Surrogate-model predictions

* TiO2 (P42/mnm), Ti-site Fe with an adjacent Ti vacancy, q = -5, rutile: surrogate r2SCAN kinetic barrier to long-range diffusion 1.74 eV